| compound | space group | case | functional | remark | result |
|---|---|---|---|---|---|
| ordered Cd0.75Zn0.25S | No. 121 | - | ML-r²SCAN+rVV10 | - | formation energy from the elements -0.83 eV/atom |
| LaGd3Sc4C6 | No. 115 | - | ML-r2SCAN | - | shear modulus of elasticity 53 GPa |
| CsBrF6 (cesium hexafluorobromate(V)) | No. 166 | - | ML-r2SCAN | - | electron effective mass m* 5.3 m₀ |
| cubic zirconium oxide sulfide | - | Nb at the Zr position (Nb_Zr) | ML-HSE06 | further charges may be stable | (+1/0) donor level above the valence band 2.10 eV |
| Ca2Al5Ag2Pd4Au2 | Pmma | - | ML-r2SCAN | - | bulk modulus 102 GPa |
| Li6La2Co45Ag4 | No. 129 | - | ML-r2SCAN | - | bulk modulus 104 GPa |
| WRu3B8 | R3m | - | ML-r2SCAN | - | bulk resistivity at room temperature 14.4 micro-ohm cm |
| MnAs2 | No. 205 | - | ML-r2SCAN | - | formation energy from the elements -0.23 eV/atom |
| (010)-oriented Ra3SrFe2Ta2O12 surface | No. 11 | - | ML-r2SCAN | - | surface energy γ 1.10 J m-2 |
| Ag3Au8Al2 | No. 10 | - | ML-r2SCAN | - | bulk modulus 125 GPa |
| film of PdSb on ZnO(0001) | - | - | ML-r2SCAN | - | interfacial energy per unit area (γ_int) 1.18 J m-2 |
| Au3Nb on amorphous HfO2 | - | - | ML-r2SCAN | a learned potential made the glass | unrelaxed work of separation 0.86 J m-2 |
| Ac4HfN5 | No. 166 | - | ML-r2SCAN | - | estimated bandgap 0.00 eV |
| film of RuSb on AlN(0001) | - | - | ML-r²SCAN with HSE06 band edges | this method failed a lab check | ΦBn 1.90 eV |
| STe | No. 58 | - | ML-r²SCAN+rVV10 | - | electron effective mass m* 0.40 m₀ |
| CuSi2AsSe2 | I-4m2 | N on Se's site | ML-HSE06 | further charges may be stable | (+1/0) donor level above the valence band 0.09 eV |